Values estimated by a neural network for possibly hypothetical materials.

We ran ML-r2SCAN+U+rVV10 on tantalum sulfide (Ta7S13) (#2) and found that its bulk modulus is 59 GPa.
We ran ML-RPBE on the (114) surface of Mg4Au3In (I4/mmm) and found that its adsorption energy of atomic hydrogen at the GGA-RPBE level is 0.11 eV.
We ran ML-r2SCAN+rVV10 on a-Ta82As18 (remark: a learned potential made the glass) and found that its ρ is 14.84 g/cm3.
We ran ML-r²SCAN on a-Ti79Co12Nb9 (remark: a learned potential made the glass) and found that its ρ is 5.40 g/cm3.
We ran ML-r2SCAN+rVV10 with HSE06 band edges on matlockite-structured LaOBr(001) with a Pt(001) overlayer and found that its Schottky barrier to the conduction band is 2.08 eV.
When MgCN2(11-20) on a KMnF3(111) substrate is calculated with ML-r2SCAN+rVV10 with HSE06 band edges, the valence band offset (MgCN2 relative to KMnF3) is 0.41 eV.
We ran ML-HSE06 + SOC on Si/SiGe (Ge content 6.25%), coherently strained to (001)-oriented Si (remark: this method failed a lab check) and found that its valence band offset (Si relative to Si0.9375Ge0.0625) is -0.06 eV.
When Va(Se)[0] in palladium selenide (PdSe2) (#61) (Se-rich conditions) is calculated with ML-r2SCAN+rVV10, the formation enthalpy is 2.05 eV.